README: all listed values are machine-learned estimates of what the stated method would give and should not be cited as calculations or measurements. Some random noise has been added.

With the ML-estimated r2SCAN meta-GGA functional, the segregation energy (energy change on moving the dopant from inside the semiconductor to its most stable interface site) for the scandium interstitial placed at the LaSi<sub>2</sub>-on-SiGe(001) interface (remark: an idealized interface) works out to about -2.6 eV.
Within ML-estimated HSE06 hybrid DFT, the association energy (energy released on pairing) for neutral defects for a pair made of a substitutional nitrogen dopant and the chromium interstitial in Ge (germanium) comes to 3.3 eV.
For a system consisting of Ni on Si's site next to Re on Si's site in diamond cubic Si (Fd-3m), the ML-estimated HSE06 hybrid DFT Eb for neutral defects (energy released on pairing) is about 0.9 eV.
With ML-estimated r2SCAN meta-GGA, the segregation energy for BaSi<sub>6</sub> (relaxed from COD 8103027) on Si(001) with the magnesium-on-Si substitution at the interface (remark: an idealized interface) is about -3.2 eV.
ML-estimated r2SCAN meta-GGA | the Ag(111)-on-Ti-terminated Mn5Si3-type Ti<sub>5</sub>Si<sub>3</sub>(0001) interface carrying 1.3e15 atoms/cm² of zirconium (remark: not checked against measurements) | relaxed separation work (lower of the values for leaving the impurity on the film or on the substrate) | 2.17 J/m²
For a complex of N at the O position and interstitial B (N_O–B_i) in θ-alumina, ML-estimated HSE06 hybrid DFT gives the complex binding energy for neutral defects (> 0 is attractive) as 6.2 eV.
Here the binding energy (positive if they attract) (between neutral defects) for S on O's site next to Sr on Be's site in wurtzite BeO (P63mc) is given by ML-estimated HSE06 hybrid DFT as -0.4 eV.
ML-estimated r2SCAN meta-GGA segregation energy (negative when the best interface site is more stable than a site inside the semiconductor) for the TiNi<sub>2</sub>Ga/Si(001) heterointerface hosting the ruthenium interstitial (remark: an idealized interface): about -2.3 eV.
Within the ML-estimated r2SCAN+rVV10 approximation, the work of separation (relaxed separated slabs minus the joined interface, per unit area, with the impurity on its preferred side) for the Sn(100)/B-terminated aluminium diboride-type ZrB<sub>2</sub>(0001) junction incorporating 3.5 atoms/nm² of chlorine (remark: this method has passed no lab check, and failed one on pairs that react) takes the value 1.6 J/m².
Turning to Os(0001)/Al<sub>2</sub>O<sub>3</sub>(0001) (corundum type) with a sheet density of 6.4e14 nitrogen atoms per cm² between film and substrate (remark: not checked against measurements), the ML-estimated r2SCAN meta-GGA relaxed separation energy per unit area amounts to 0.80 J/m².
The entry for the a-La<sub>2</sub>O<sub>3</sub>/Ge(001) heterointerface hosting one zirconium atom in an interstitial position (remark: an idealized interface; a learned potential made the glass) records the ML-estimated r2SCAN meta-GGA segregation energy per dopant atom as about -5.8 eV.
Evaluating the binding energy of the complex for neutral pair from neutral constituents (positive = bound) for the sulfur-vacancy pair (S$_{i}$–Vac$_{Ga}$) in indium gallium zinc oxide (#10, an ordered alloy) with ML-estimated HSE06 hybrid DFT gives 6.6 eV.
The predicted segregation energy (best interface site versus semiconductor bulk, negative values favour pile-up) for magnesium occupying one Si site at an interface site in the Au/Si(111) stack (remark: an idealized interface), using ML-estimated r2SCAN meta-GGA, is -4.43 eV.
For a system consisting of one vanadium atom in an interstitial position where HfB<sub>2</sub> meets Si(001) (remark: an idealized interface), the ML-estimated r2SCAN meta-GGA energy of segregation (dopant at the optimal interface site minus dopant in the semiconductor) is about -1.6 eV.
